Estimates for ideal, clean interfaces

With ML-estimated r2SCAN+rVV10, we obtain for cubic BaMoO3(100) on orthorhombic Zn2SnO4(100) [spinel (110)] (remark: this method failed a lab check: work of separation) a work of separation of 1.8 J/m².
Calculations on P63/mmc Hf(10-10) on R-3c RhF3(01-12) with ML-estimated r2SCAN+rVV10 (remark: this method failed a lab check: work of separation) yield a work of separation of 4.6 J/m².
With ML-estimated r2SCAN+rVV10, we obtain for tetragonal SrO2(001) on tetragonal Sr4As2O(001) a work of separation of 0.6 J/m².
With ML-estimated r2SCAN+rVV10, we obtain for B2 ErMg(100) on CsCl-type TmTl(110) a work of separation of 2.1 J/m².
With ML-estimated r2SCAN+rVV10, we obtain for P-4m2 CdZnTe2(112) [zincblende (110)] on R-3m CaCN2(01-12) a work of separation of 0.4 J/m².
With ML-estimated r2SCAN+rVV10, we obtain for fcc Co(111) on β′-TaRu(110) a work of separation of 5 J/m².
Calculations on orthorhombic IrSi(101) on cubic ScNiBi(110) with ML-estimated r2SCAN+rVV10 (remark: this method failed a lab check: work of separation) yield a work of separation of 2.5 J/m².
With ML-estimated r2SCAN+rVV10, we obtain for tetragonal TiAlN2(001) [rock salt (100)] on half-Heusler VFeSb(100) (remark: this method failed a lab check: work of separation) a work of separation of 3.1 J/m².